Surrogate-model predictions

β-Si3N4, K interstitial directly beside C at an interstitial site by surrogate HSE06 -> Fermi-level-dependent binding energy at mid-gap 0.84 eV
rutile GeO2, Nb_Ge substitutional defect paired with the Mn_i defect at nearest-neighbour distance by ML-estimated HSE06 -> binding energy with pair and constituents neutral 0.51 eV
monoclinic HfO2 in P21/c, first-neighbour pair formed by Ca occupying one Hf site and Mo on the Hf sublattice by estimated HSE06 -> binding energy of the -2 complex 0.14 eV
wurtzite ZnO, first-neighbour pair formed by Ta substituting for Zn and the In-on-Zn substitution by surrogate HSE06 -> binding energy (Fermi level at mid-gap) -1.28 eV
fluorite CaF2, substitutional C on the Ca site paired with the Mg_Ca substitutional defect at nearest-neighbour distance by ML-predicted HSE06 -> binding energy (positive if they attract) (C_Ca(+2) + Mg_Ca(+1) → C_Ca–Mg_Ca(+3)) 0.4 eV
wurtzite GaN, Mg occupying one Ga site adjacent to Ag occupying one Ga site by surrogate HSE06 -> binding energy associated with Ag_Ga(0) + Mg_Ga(-1) → Ag_Ga–Mg_Ga(-1) 0.17 eV
diamond cubic silicon in Fd-3m, No. 227, substitutional Ge dopant next to a vanadium interstitial defect by ML-HSE06 -> binding energy E_b (Ge(Si)× + vanadium(i)•• → (Ge(Si)-vanadium(i))••, positive if bound) 0.01 eV
zinc-blende GaAs, indium substituting for gallium next to lithium replacing a gallium atom by ML-HSE06 -> energy released by the reaction In_Ga(0) + Li_Ga(0) → In_Ga–Li_Ga(0) 0.05 eV